Estimates for ideal, clean interfaces

| Formula | Functional | Remark | Work of separation [J m⁻²] |
|---|---|---|---|
| niobium-tin(111) grown on calcium iodide (0001) | surrogate r²SCAN+rVV10 | this method failed a lab check: work of separation | 0.52 |
| PZT 50/50 (100) [perovskite (110)] grown on yttrium scandate (001) | surrogate r²SCAN+rVV10 | - | 3.2 |
| sodium tetrafluoroaluminate (010) grown on neodymium aluminate (01-12) | surrogate r²SCAN+rVV10 | - | 1.12 |
| platinum diphosphide (100) grown on copper gallium oxide (01-12) | surrogate r²SCAN+rVV10 | - | 1.14 |
| erbium(10-11) grown on potassium bismuthide (10-10) | surrogate r²SCAN+rVV10 | this method failed a lab check: work of separation | 0.79 |
| P63mc BeO(10-10) on Pm-3m KMgF3(100) | surrogate r²SCAN+rVV10 | - | 0.93 |
| Ni2In3(10-10) grown on yttrium monosilicide (001) | surrogate r²SCAN+rVV10 | - | 2.3 |
| CuZn(110) deposited on graphite-type carbon(0001) | surrogate r²SCAN+rVV10 | this method failed its lab check | 0.36 |
| titanium trialuminide (112) grown on platinum(110) | surrogate r²SCAN+rVV10 | - | 5.04 |
| Im-3m Nb(110) on P4/mmm FePd(001) | surrogate r²SCAN+rVV10 | - | 4.69 |
| Fd-3m ScNi2(111) on F-43m InAs(110) | surrogate r²SCAN+rVV10 | this method failed a lab check: work of separation | 2.34 |
| palladium(100) grown on trinickel diselenide (10-11) | surrogate r²SCAN+rVV10 | - | 2.35 |